Zn3Ni2Ga4 (C2/m) was studied in ML-DFT-r2SCAN, where its lowest plasmon equals 14.5 eV.